Estimated by a model fitted to DFT

Within ML-r2SCAN+rVV10, the Pt(100) [Fm3̄m]/CsICl₂(011̄2) [R3̄m] interface (remark: this method failed a lab check: work of separation) is found to have an interface separation energy of 0.67 J m⁻².

the Ti₃InN(110) [Pm3̄m]/InGaP₂(001) [P4̄m2] [zincblende (100)] interface was studied in ML-r2SCAN+rVV10 (remark: this method failed a lab check: work of separation), where its interface separation energy equals 4.02 J m⁻².

the YGe₃(010) [Cmcm]/FePd(101) [P4/mmm] interface was studied in ML-r2SCAN+rVV10, where its interface separation energy equals 3.1 J m⁻².

Within ML-r2SCAN+rVV10, I4/mmm MoSi2(101) on R-3c Ti2O3(11-20) is found to have an interface separation energy of 1.7 J m⁻².

I4/mcm Zr2Si(101) on Im-3m Ta(100) was studied in ML-r2SCAN+rVV10, where its interface separation energy equals 4.01 J m⁻².

Within ML-r2SCAN+rVV10, P-3m1 PdTe2(0001) on P6/mmm YbSi2(10-11) is found to have an interface separation energy of 1 J m⁻².

the Hf₃AlN(001) [Cmcm]/LaH₂(110) [Fm3̄m] interface was studied in ML-r2SCAN+rVV10, where its interface separation energy equals 1.9 J m⁻².

the V₃Si(100) [Pm3̄n]/MoC(101̄0) [P6̄m2] interface was studied in ML-r2SCAN+rVV10, where its interface separation energy equals 5.18 J m⁻².

Within ML-r2SCAN+rVV10, the Pd₃Sn(111) [Pm3̄m]/YH₂(111) [Fm3̄m] interface is found to have an interface separation energy of 2.18 J m⁻².

the SrAs(101̄0) [P6̄2m]/Ba₂SnO₄(001) [I4/mmm] interface was studied in ML-r2SCAN+rVV10, where its interface separation energy equals 0.62 J m⁻².

Within ML-r2SCAN+rVV10, GeO₂(101) (rutile structure) covered by V(110) (remark: this method failed a lab check: a work of adhesion's change between two substrates) is found to have a work of interfacial separation per unit area of 5.23 J m⁻².

the YZn(110) [Pm3̄m]/Rh₂S₃(100) [Pbcn] interface was studied in ML-r2SCAN+rVV10 (remark: this method failed a lab check: work of separation), where its interface separation energy equals 2.87 J m⁻².

the Ir₃Si₄(100) [Pnma]/CaO(100) [Fm3̄m] interface was studied in ML-r2SCAN+rVV10 (remark: this method failed a lab check: work of separation), where its interface separation energy equals 1.11 J m⁻².

the NdCd(110) [Pm3̄m]/Sr₂PdO₃(001) [Immm] interface was studied in ML-r2SCAN+rVV10 (remark: this method failed a lab check: work of separation), where its interface separation energy equals 1.47 J m⁻².

Within ML-r2SCAN+rVV10, the Ga₂AsP(100) [P4̄m2] [zincblende (110)]/Sr₂B₂O₅(001) [P2₁/c] interface is found to have an interface separation energy of 1.19 J m⁻².

NbB(111) (CrB structure) covered by Al(001) was studied in ML-r2SCAN+rVV10 (remark: this method has passed no lab check, and failed one on pairs that react), where its work of interfacial separation per unit area equals 3.49 J m⁻².

Within ML-r2SCAN+rVV10, the Ru₂Si(010) [Pnma]/Ag₂BaSnS₄(100) [I222] interface (remark: this method failed a lab check: work of separation) is found to have an interface separation energy of 1.94 J m⁻².

Within ML-r2SCAN+rVV10, the PrHg(111) [Pm3̄m]/Nb₄O₅(100) [P4₂/nmc] interface is found to have an interface separation energy of 2.77 J m⁻².

TiSi-terminated Ti₅Si₃(0001) (Mn5Si3 structure) covered by Au(001) was studied in ML-r2SCAN+rVV10 (remark: this method has passed no lab check, and failed one on pairs that react), where its work of interfacial separation per unit area equals 2.77 J m⁻².

Hf-terminated HfB₂(0001) (aluminium diboride structure) covered by Ir(111) was studied in ML-r2SCAN+rVV10 (remark: this method has passed no lab check, and failed one on pairs that react), where its work of interfacial separation per unit area equals 6.21 J m⁻².

the MgI₂(0001) [P3̄m1]/BaSiF₆(101̄0) [R3̄m] interface was studied in ML-r2SCAN+rVV10, where its interface separation energy equals 0.15 J m⁻².

Within ML-r2SCAN+rVV10, R-3m Sr3V2O8(0001) on P63/mmc MoSe2(0001) is found to have an interface separation energy of 0.4 J m⁻².

Within ML-r2SCAN+rVV10, Fm-3m Co2FeAl(110) on P6/mmm YSi2(11-20) is found to have an interface separation energy of 2.99 J m⁻².

the Cr₂AlC(0001) [P6₃/mmc]/Fe₃Al(111) [Fm3̄m] interface was studied in ML-r2SCAN+rVV10, where its interface separation energy equals 4.88 J m⁻².